Surrogate-model predictions

With ML-r²SCAN+rVV10, we obtain for the Fd-3m Ti2C (110)/R-3m PdCoO2 (01-12) interface an ideal work of separation of 3.78 J m-2. With ML-r²SCAN+rVV10, we obtain for the Pnma IrSi (011)/P6_3/mmc BaAgP (10-10) interface (remark: this method failed a lab check: work of separation) an ideal work of separation of 1.3 J m-2. Calculations on an Al (111)/YSi (111) (CrB structure) stack with ML-r²SCAN+rVV10 (remark: this method has passed no lab check, and failed one on pairs that react) yield an ideal work of separation of 1.74 J m-2. Calculations on Im-3m V(110) on I4/mcm Zr2Si(211) with ML-r²SCAN+rVV10 yield an ideal work of separation of 3.97 J m-2.